Formula  Space group  Theory  Direct absorption edge (α = 10 μm⁻¹) [eV]
ScNO₃  R3̄c, #167  ML-r2SCAN shifted to the HSE06 gap  5.0
SrScO₂Br  Cmcm, #63  ML-r2SCAN+U shifted to the HSE06 gap  6.2